ML-r2SCAN+rVV10 predicts that Au3Zn2Bi2 (space group C2/m) has a 633 nm reflectance of 68.3 %.